Rough figures, taken from calculations and perturbed at random

crystal & symmetry & system & method & remark & result \\
\hline
wurtzite gallium(III) nitride & - & arsenic-tin pair (As$_{\mathrm{N}}$–Sn$_{\mathrm{Ga}}$) & approximate HSE06 & - & binding energy (positive if they attract) (between neutral defects) 0.01 eV \\
HfSiO4 & I41/amd & Al on Si's site next to B on Si's site & approximate HSE06 & the host may rearrange around Al_Si–B_Si(+1); Al_Si–B_Si can rearrange into a lower defect & binding energy (positive if they attract) (Fermi level at the valence band's top) 0.35 eV \\
rhombohedral LAO & - & fluorine-nitrogen pair (F$_{\mathrm{O}}$–N$_{\mathrm{O}}$) & approximate HSE06 & - & binding energy (positive if they attract) (between neutral defects) 3.63 eV \\
hafnia (HfO$_{2}$) & Pca2$_{1}$ & carbon-hydrogen pair (C$_{\mathrm{O}}$–H$_{\mathrm{i}}$) & approximate HSE06 & C_O–H_i(+5) may not be converged & transition level above valence band (+5/+3) 2.59 eV \\
IGZO (InGaZnO$_{4}$) & P2/m & tin-vacancy pair (Sn$_{\mathrm{Ga}}$–V$_{\mathrm{In}}$), compositionally ordered alloy & approximate HSE06 & Sn_Ga–v_In(-2) can rearrange into a lower defect; Sn_Ga–v_In can rearrange into a lower defect & binding energy (positive if they attract) (Fermi level at mid-gap) 0.73 eV \\
disilicon dinitride oxide (Si$_{2}$N$_{2}$O) & Cmc2$_{1}$ & boron diffusing interstitially, orthorhombic, singly negative & approximate HSE06 & - & migration barrier (within the (0 0 1) plane) 3.46 eV \\
wurtzite aluminum nitride & P6$_{3}$mc & carbon-titanium pair (C$_{\mathrm{N}}$–Ti$_{\mathrm{Al}}$) & approximate HSE06 & - & binding energy (positive if they attract) (C_N(0) + Ti_Al(+1) → C_N–Ti_Al(+1)) -0.01 eV \\
lanthana (La$_{2}$O$_{3}$) & P-3m1 & lanthanum-vacancy-assisted migration of lanthanum-site boron, hexagonal, triply negative & approximate r2SCAN & - & migration barrier (within the (0 0 1) plane) 1.4 eV \\
4H-SiC & P63mc & S on C's site next to interstitial H & approximate HSE06 & - & binding energy (positive if they attract) (S_C(+2) + H_i(-1) → S_C–H_i(+1)) 1.65 eV \\
aluminum arsenide (AlAs) & F-43m & iron diffusing interstitially, zinc-blende, net charge 0, unpaired electrons: 2 & approximate r2SCAN & - & migration barrier (in all three dimensions) 0.62 eV \\
bixbyite indium(III) oxide & - & nitrogen-zirconium pair (N$_{\mathrm{O}}$–Zr$_{\mathrm{In}}$) & approximate HSE06 & N_O–Zr_In(+5) may not be converged & binding energy (positive if they attract) (N_O(+4) + Zr_In(+1) → N_O–Zr_In(+5)) -1.3 eV \\
theta-aluminum oxide & C2/m & nitrogen-hydrogen pair (N$_{\mathrm{O}}$–H$_{\mathrm{i}}$) & approximate HSE06 & - & binding energy (positive if they attract) (N_O(-1) + H_i(-1) → N_O–H_i(-2)) -0.53 eV \\
baddeleyite (zirconium dioxide) & - & tantalum-oxygen pair (Ta$_{\mathrm{Zr}}$–O$_{\mathrm{i}}$) & approximate HSE06 & Ta_Zr–O_i(-2) is lower with its parts further apart & binding energy (positive if they attract) (Fermi level at the conduction band's bottom) -0.03 eV \\
β-Ga2O3 & C2/m & S on O's site next to Ti on Ga's site & approximate HSE06 & - & transition level above valence band (+3/+1) 1.14 eV \\
Cu2O & Pn-3m & Mg on Cu's site next to N on O's site & approximate HSE06 & Mg_Cu–N_O(0) has rearranged away from the named sites & binding energy (positive if they attract) (Fermi level at mid-gap) 1.17 eV \\
SnO & P4/nmm & Zn migration by the interstitial mechanism, tetragonal, charge 0 & approximate r2SCAN & - & migration barrier (within the (0 0 1) plane) 0.13 eV \\
c-silicon & - & gallium-indium pair (Ga$_{\mathrm{Si}}$–In$_{\mathrm{Si}}$) & approximate HSE06 & - & binding energy (positive if they attract) (Fermi level at mid-gap) -0.08 eV \\
germania (GeO$_{2}$) & P3$_{1}$21 & nitrogen diffusing interstitially, α-quartz, triply positive & approximate HSE06 & - & migration barrier (along [0 0 1]) 1.43 eV \\
CdTe & F-43m & H migration by the interstitial mechanism, zinc-blende, charge -1 & approximate r2SCAN & - & migration barrier (in all three dimensions) 0.26 eV \\
alpha-quartz SiO2 & P3221 & C on Si's site next to interstitial Li & approximate HSE06 & C_Si–Li_i can rearrange into a lower defect & transition level above valence band (+1/0) 6 eV \\
ZnO & P63mc & Ga migration by the interstitial mechanism, wurtzite, charge +3 & approximate r2SCAN & In r2SCAN a form with the displaced host atom further from the guest, or the host further rearranged, lies up to 0.3 eV below the lowest compact form & migration barrier (within the (0 0 1) plane) 1.6 eV \\
BN & F-43m & Mg on B's site next to a vacancy of N & approximate HSE06 & v_N can rearrange into a lower defect & binding energy (positive if they attract) (Mg_B(0) + v_N(+2) → Mg_B–v_N(+2)) 3.94 eV \\
2H-molybdenum disulphide & - & vacancy-hydrogen pair (V$_{\mathrm{Mo}}$–H$_{\mathrm{i}}$) & approximate HSE06 & v_Mo–H_i(-3) may not be converged & transition level above valence band (-2/-3) 1.33 eV \\
wurtzite BeO & P63mc & F on O's site next to a vacancy of Be & approximate HSE06 & - & binding energy (positive if they attract) (F_O(+1) + v_Be(+1) → F_O–v_Be(+2)) 0.41 eV \\